Source of all values: a machine-learned model estimating the named method's output, not calculations or measurements. Some random noise has been added.

The value we adopt for the ML-HSE06 defect-pair binding energy (all species neutral, positive for attraction) of silicon containing the vanadium-on-Si substitution and a single In atom replacing Si as nearest neighbours is 1.6 eV.
According to ML-HSE06, the binding energy of the added interstitial for Pd at an interstitial site attached to a vacancy whose nearest neighbours include four Zn in germanium (remark: all defects neutral) equals 1.6 eV.
ML-HSE06 predicts the defect binding energy (pair and separate parts all uncharged, positive means bound) for a defect pair in Ge with substitutional Co on the Ge site next to Ba on the Ge sublattice to be 1.3 eV.
Evaluating the association energy (energy released on pairing, with all species neutral) for Nb substituting for Si in the first coordination shell of B at a site normally held by Si in SiGe (F-43m) with ML-HSE06 gives 1.1 eV.
Checked the ML-HSE06 total cluster binding energy for the vacancy-centred Se2GaV cluster in germanium (remark: all defects neutral) and got 5.2 eV.
Turning to a vacant site bordered by three Te and one Bi in substitutional positions in silicon, the ML-HSE06 total binding energy (energy released on assembling the neutral cluster from isolated neutral defects) amounts to 10.3 eV.
Using ML-HSE06, we find that the total neutral-cluster binding energy for a dopant-vacancy complex of composition AsGa2V in Ge (Fd-3m) is about 2.82 eV.
